Rough figures, taken from calculations and perturbed at random.

With the approximate r2SCAN functional, the metastable (0/+) charge transition level above the VBM for the vacancy–oxygen complex (V_In–O_P) in ZB InP (remark: O_P–v_In can rearrange into a lower defect) works out to -0.10 eV.
For the carbon–tellurium complex (C_i–Te_Si) in Si-I (remark: the host may rearrange around Te_Si–C_i(0)), the E_b for neutral defects (positive means attraction) expected from approximate HSE06 is 1.81 eV.
When the vacancy–carbon complex (V_Si–C_Si) in zincblende SiGe (F-43m, No. 216, ordered alloy) (remark: C_Si–v_Si(-2) can rearrange into a lower defect; C_Si–v_Si(-3) can rearrange into a lower defect; C_Si–v_Si can rearrange into a lower defect; at or just beyond a band edge in HSE06) is treated with approximate r2SCAN, the (3−/2−) charge transition level above the VBM is about 0.79 eV.
Modelling an Ag/GaSb(110) stack (remark: this method failed a lab check: a barrier's change between two contacts on one III–V crystal; this method failed a lab check: a barrier's change between two nitrides or other such compounds on Si or Ge) with approximate r2SCAN with HSE06 band edges, one finds that the hole injection barrier is about 0.17 eV.
Checked the approximate HSE06 E_b for Al_Ge (q = -1) + C_Ge (q = 0) → (Al_Ge–C_Ge) (q = -1) (positive means attraction) for the carbon–aluminum complex (C_Ge–Al_Ge) in diamond-cubic Ge and got about 0.73 eV.
The entry for the B-doped a-Ti0.50Si0.50/Si contact (sample 1, dopant on Si site 4 in plane 4, with 4 Si neighbors) records the approximate r2SCAN (Ansatz, on VASP's structure) ΔΦ_Bn as 0.5 eV.
Note on the copper interstitial at the interface between In0.5Ga0.5P and the GaAs(001) substrate (1.56×10¹⁴ cm⁻²): interfacial segregation energy relative to bulk GaAs with approximate HSE06 is -0.06 eV.
As for the AlSb/In0.0625Ga0.9375Sb heterojunction on a (110) InAs substrate, the valence band offset of AlSb with respect to In0.0625Ga0.9375Sb with approximate HSE06 + spin-orbit coupling comes out at -0.23 eV.
Density functional theory with approximate dielectric-dependent hybrid + spin-orbit coupling puts the valence band offset of β-Ga2O3 with respect to β-AlIn0.25Ga0.75O3 for β-Ga2O3/β-AlIn0.25Ga0.75O3 on β-AlIn0.25Ga0.75O3(010) (remark: this method failed a lab check: barrier for holes) at about 0.2 eV.
What does approximate PBE0 give for the (3−/2−) charge transition level above the VBM of the vacancy–silicon complex (V_O–Si_La) in A-type La2O3 (remark: the host may rearrange around Si_La–v_O(-3))? 5.25 eV.
Approximate r2SCAN (Ansatz, on a learned potential's structure, mesh ang: 32) | a Σ11(332) GB in Cu with interstitial C (site 1) and substitutional O (open site) | mean segregation energy ΔE_seg per point defect | -1.15 eV
The value we adopt for the approximate r2SCAN interfacial segregation energy relative to bulk InP of substitutional Ge on the Ga or In site at the In0.5Ga0.5As/InP(001) heterointerface (1.43×10¹⁴ cm⁻²) is -0.22 eV.
